ML-r2SCAN meta-GGA gives orthorhombic Pd3In2Sb [Cmcm, No. 63] a formation energy with spin-orbit coupling of -0.5 eV/atom.